Neural-network predictions for real and hypothetical materials:

1. In2TeSe (P-6m2): ML-r2SCAN+rVV10 zero-point vibrational energy 21.9 meV/atom
2. Hf2N (P-3m1): ML-r²SCAN elastic tensor component C13 101 GPa
3. Rb2SiS3 (C2/m): ML-r2SCAN+rVV10 specific isochoric heat capacity cv at T = 298 K 0.455 kJ/(kg K)
4. CoS7 (Fm-3m): ML-r²SCAN percentage of solar radiation absorbed by an opaque slab 60.7 %
5. Sn3O5 (C2/c): ML-r²SCAN phonon free energy Fph(600 K) -59 meV/atom
6. TlTi2(PO4)3 (R-3c), at a temperature of 300 K: ML-r²SCAN heat-capacity-weighted anharmonic phonon linewidth as a percentage of frequency 4.26
7. Ca3Zn2Si2 (Immm): ML-r²SCAN specific isochoric heat capacity cv at T = 298 K 0.535 kJ/(kg K)
8. KZnAlTe3 (Cm), V_Te: ML-DD-RSH-CAM (remark: further charges may be stable) (0/−) level's depth below the conduction band minimum 0.75 eV
9. ScTc2Si (Cmcm): ML-r2SCAN+rVV10 ρ_calc 7.15 g/cm³
10. Al4GeO8 (C2/m), (111) surface, from the bulk band edges: ML-r²SCAN electron affinity (EA) 3.68 eV
11. Ni3Ir (P42/mnm): ML-r²SCAN Young's modulus 297 GPa
12. Cs4SrSn3Se9 (R3): ML-r2SCAN+rVV10 and r2SCAN max. thickness-mode k² 0.36 %